Machine-learning estimates, not calculations

{"compound": "beta-Ga2O3", "space_group": "No. 12", "system": "Sb–Mo defect pair (Sb_Ga–Mo_Ga)", "method": "estimated HSE06", "binding energy (positive if they attract) (between neutral defects) [eV]": 0.08}
{"compound": "wurtzite GaN", "space_group": "P63mc", "system": "vacancy of Ga next to interstitial Li", "method": "ML-HSE06", "binding energy (positive if they attract) (Fermi level at the conduction band's bottom) [eV]": 3.37}
{"compound": "fluorite CeO2", "system": "Fe–Sr defect pair (Fe_i–Sr_Ce)", "method": "ML-predicted HSE06", "binding energy (positive if they attract) (Sr_Ce(-2) + Fe_i(+3) → Sr_Ce–Fe_i(+1)) [eV]": 1.36}
{"compound": "cubic BAs", "space_group": "No. 216", "system": "O–Mn defect pair (O_i–Mn_B)", "method": "estimated HSE06", "binding energy (positive if they attract) (Mn_B(0) + O_i(0) → Mn_B–O_i(0)) [eV]": 0.36}
{"compound": "periclase (MgO)", "system": "Mn–Li defect pair (Mn_Mg–Li_Mg)", "method": "ML-estimated HSE06", "binding energy (positive if they attract) (Fermi level at the valence band's top) [eV]": 0.79}
{"compound": "monoclinic ZrO2", "space_group": "P21/c", "system": "Be on Zr's site next to Mn on Zr's site", "method": "ML-estimated HSE06", "binding energy (positive if they attract) (Fermi level at the conduction band's bottom) [eV]": -0.54}
{"compound": "sapphire (Al2O3)", "system": "vacancy–C defect pair (V_Al–C_O)", "method": "ML-HSE06", "binding energy (positive if they attract) (between neutral defects) [eV]": 7.72}
{"compound": "cubic Sc2O3", "system": "Na–Li defect pair (Na_i–Li_Sc)", "method": "ML-HSE06", "binding energy (positive if they attract) (Li_Sc(0) + Na_i(+1) → Li_Sc–Na_i(+1)) [eV]": 0.74}
{"compound": "diamond cubic Si", "space_group": "No. 227", "system": "Te–Lu defect pair (Te_Si–Lu_Si)", "method": "ML-estimated HSE06", "binding energy (positive if they attract) (Lu_Si(-1) + Te_Si(+1) → Lu_Si–Te_Si(0)) [eV]": 1.12}
{"compound": "4H-SiC", "space_group": "No. 186", "system": "H–Ga defect pair (H_i–Ga_C)", "method": "ML-HSE06", "binding energy (positive if they attract) (Ga_C(0) + H_i(+1) → Ga_C–H_i(+1)) [eV]": 0.92}
{"compound": "CuAu-I ordered In0.5Ga0.5As", "space_group": "No. 115", "system": "Zr–Cd defect pair (Zr_Ga–Cd_In), alloy with ordered site occupancy", "method": "ML-estimated HSE06", "binding energy (positive if they attract) (Cd_In(-1) + Zr_Ga(+1) → Cd_In–Zr_Ga(0)) [eV]": 0.29}
{"compound": "β-Si3N4", "system": "vacancy–Hf defect pair (V_N–Hf_Si)", "method": "ML-HSE06", "binding energy (positive if they attract) (Hf_Si(0) + v_N(0) → Hf_Si–v_N(0)) [eV]": 1.78}
{"compound": "wurtzite AlN", "space_group": "No. 186", "system": "Mn–B defect pair (Mn_Al–B_Al)", "method": "ML-predicted HSE06", "binding energy (positive if they attract) (Fermi level at the valence band's top) [eV]": -0.08}
{"compound": "ferroelectric orthorhombic HfO2", "system": "O–Cu defect pair (O_i–Cu_Hf)", "method": "ML-predicted HSE06", "binding energy (positive if they attract) (between neutral defects) [eV]": 1.54}
{"compound": "h-BN", "space_group": "P63/mmc", "system": "As on N's site next to Cl on N's site", "method": "surrogate HSE06", "binding energy (positive if they attract) (As_N(0) + Cl_N(0) → As_N–Cl_N(0)) [eV]": 0.58}
{"compound": "quartz (SiO2)", "space_group": "No. 154", "system": "Sc–Re defect pair (Sc_Si–Re_Si)", "method": "ML-estimated HSE06", "binding energy (positive if they attract) (Re_Si(+2) + Sc_Si(0) → Re_Si–Sc_Si(+2)) [eV]": 2.13}